At the ML-r2SCAN+rVV10 level, the (10-11) surface of CsLuS$_2$ (R-3m) shows an ionization energy of 4.02 eV.

According to ML-r2SCAN+rVV10, the (10-10) surface of NaPbN (P6$_3$mc) has an ionization energy of 3.23 eV.

At the ML-DFT (r2SCAN) level, the (102) surface of Lu$_6$Cu$_2$S$_5$O$_5$ (Pc) shows an ionization energy of 4.32 eV.

According to ML-DFT (r2SCAN), the (111) surface of Ca$_4$FeN$_4$ (Ibca) has an ionization energy of 2.46 eV.

According to ML-DFT (r2SCAN), the (100) surface of Si$_2$H$_7$B$_7$P$_2$ICl (P2$_1$/c) has an ionization energy of 6.47 eV.

According to ML-r2SCAN+rVV10, the (100) surface of Sc$_2$AsN$_3$ (Cmc2$_1$) has an ionization energy of 4.43 eV.

According to ML-DFT (r2SCAN), the (10-1) surface of HfTi$_2$O$_6$ (C2/m) has an ionization energy of 7.23 eV.

At the ML-DFT (r2SCAN) level, the (112) surface of ScTaO$_4$ (P4/nbm) shows an ionization energy of 7.60 eV.

At the ML-DFT (r2SCAN) level, the (100) surface of Ga$_2$ScN$_3$ (Cmc2$_1$) shows an ionization energy of 5.13 eV.

At the ML-r2SCAN+rVV10 level, the (001) surface of SnBSe$_3$ (P1) shows an ionization energy of 5.28 eV.

At the ML-DFT (r2SCAN) level, the (10-11) surface of Bi$_6$O$_7$Se$_2$ (P-3m1) shows an ionization energy of 4.71 eV.

At the ML-r2SCAN+U+rVV10 level, the (011) surface of Zn(NO$_3$)$_2$ (P2$_1$/c) shows an ionization energy of 7.91 eV.

At the ML-DFT (r2SCAN) level, the (1-20) surface of SbClF$_8$ (P-1) shows an ionization energy of 9.94 eV.

According to ML-DFT (r2SCAN), the (001) surface of SrBaGeO4 (P212121) has an ionization energy of 4.57 eV.

At the ML-DFT (r2SCAN) level, the (20-5) surface of Y$_7$Sc$_7$Sb$_2$Te$_{21}$S$_3$ (C2/m) shows an ionization energy of 5.24 eV.

According to ML-DFT (r2SCAN), the (110) surface of BeZnGa2As2Te2 (P2221) has an ionization energy of 5.29 eV.